cubic TiN(100)/cubic SrTiO3(100), coincidence cell 2 / ML-r²SCAN+rVV10 (remark: this method failed a lab check) / W_sep: 1.7 J/m^2
tetragonal CuAlSe2(101)/cubic TiN(100) / ML-r²SCAN+rVV10 (remark: this method failed a lab check) / W_sep: 0.8 J/m^2